Q: What does ML-r²SCAN give for the strontium magnesium aluminum oxide Sr3MgAl4O10 (space group #29)?
A: The high-frequency dielectric constant is 2.83.

Task: estimate the ML-r²SCAN result for the aluminum molybdenum nitride Al2Mo3N6 (space group #150).
Answer: electronic contribution to the dielectric constant from r2SCAN 12.7

Task: estimate the ML-r²SCAN result for Zn3Mg6Ge2As6S19 (space group #5).
Answer: high-frequency dielectric constant 5.72

Task: estimate the ML-HSE06 result for Ce(HAsO3)2 (space group P-3m1).
Answer: high-frequency dielectric constant 3.45

Q: What does ML-HSE06 give for Fe3TlBNO11 (space group #146)?
A: The high-frequency dielectric constant is 4.71.

Q: What does ML-r²SCAN give for the thallium zinc gallium oxide TlZnGaO4 (space group #160)?
A: The electronic contribution to the dielectric constant from r2SCAN is 4.97.

Q: What does ML-HSE06 give for BaSrCr2O8 (space group I-4m2)?
A: The high-frequency dielectric constant is 3.07.

Q: What does ML-r²SCAN give for SnV3MgLa3O15 (space group #45)?
A: The electronic contribution to the dielectric constant from r2SCAN is 4.11.

Q: What does ML-r2SCAN and HSE06 give for NaLiYb2F8 (space group Cmcm)?
A: The high-frequency dielectric constant is 2.13.

Q: What does ML-r²SCAN give for K2GeTe4 (space group Cc)?
A: The high-frequency dielectric constant is 7.41.

Q: What does ML-r2SCAN and HSE06 give for Al2HfSe2As2 (space group #5)?
A: The high-frequency dielectric constant is 7.60.

Task: estimate the ML-r²SCAN result for TiGe7O16 (space group #3).
Answer: electronic contribution to the dielectric constant from r2SCAN 3.15

Q: What does ML-r²SCAN give for HgCdZnHClO3 (space group #12)?
A: The high-frequency dielectric constant is 4.04.

Q: What does ML-r2SCAN and HSE06 give for RuBiAg3Tl3F12 (space group #14)?
A: The high-frequency dielectric constant is 3.27.

Q: What does ML-PBEsol+U give for SnMoF6 (space group P-1)?
A: The high-frequency dielectric constant is 3.07.

Task: estimate the ML-r²SCAN result for GaHF4 (space group #74).
Answer: high-frequency dielectric constant 2.02